Estimates from a network trained on simulations for known or invented materials (not calculations)

Calculations on F and O on each other's sites in Ge6P5N5O10F2 [P-1] (charge: 0) with ML-r²SCAN+rVV10 yield a formation energy of a close antisite pair of 0.8 eV.

With ML-r2SCAN meta-GGA, we obtain for one copper and one molybdenum atom with their lattice sites swapped in CuF2MoO3 [P21/m] (charge: 0) a formation energy of a close antisite pair of 4.3 eV.